formula	method	remark	effective work function [eV]
crystalline Zr3HfC4/amorphous Al2O3	ML-r2SCAN	a learned potential made the glass; this method failed a lab check	4.50